{"compound": "Ag2F3", "space_group": "R-3c", "method": "ML-HSE06", "predicted band gap [eV]": 0.00}